## TiN(001) coating on HfO2(001) (baddeleyite structure)
ML-r²SCAN+rVV10 with HSE06 band edges results
n-type Schottky barrier: 1.2 eV

## Sn(100) coating on SiC(110) (zinc blende structure)
ML-r²SCAN+rVV10 with HSE06 band edges results
n-type Schottky barrier: 0.5 eV

## Ta(110) coating on SrO-ended SrTiO3(001) (cubic perovskite structure)
ML-r²SCAN+rVV10 with HSE06 band edges results
n-type Schottky barrier: -0.1 eV

## Al(111) coating on CeO2(110) (fluorite structure)
ML-r²SCAN+rVV10 with HSE06 band edges results
n-type Schottky barrier: 0.7 eV

## Pt3Sn(111) on ZnO(11−20) (wurtzite structure)
ML-r²SCAN+rVV10 with HSE06 band edges results
n-type Schottky barrier: 0.4 eV

## Fe(110) coating on CaF2(110) (fluorite structure)
ML-r²SCAN+rVV10 with HSE06 band edges results
n-type Schottky barrier: 3.7 eV

## AgMg(110) on YVO4(110) (zircon structure)
ML-r²SCAN+rVV10 with HSE06 band edges results
n-type Schottky barrier: 0.3 eV

## Zn(0001) coating on SiO2(110) (rutile structure)
ML-r²SCAN+rVV10 with HSE06 band edges results
n-type Schottky barrier: 2.5 eV

## Cd(0001) coating on YAlO3(100) (orthorhombic perovskite structure)
ML-r²SCAN+rVV10 with HSE06 band edges results
n-type Schottky barrier: 3.0 eV

## TiAl(101) coating on Sb2O3(100) (valentinite structure)
ML-r²SCAN+rVV10 with HSE06 band edges results
n-type Schottky barrier: 0.9 eV

## Au(001) coating on MgF2(110) (rutile structure)
ML-r²SCAN+rVV10 with HSE06 band edges results
n-type Schottky barrier: 3.4 eV

## Pt3Sn(111) coating on ZrO2(−111) (baddeleyite structure)
ML-r²SCAN+rVV10 with HSE06 band edges results
n-type Schottky barrier: 2.0 eV